Estimated by a model fitted to DFT

Q: What does ML-predicted r2SCAN+rVV10 give for the Rh(111)–BiOCl(001) interface (remark: this method failed a lab check: a work of adhesion's change between two substrates)?
A: The work of separation (WoS) is 0.58 J m⁻².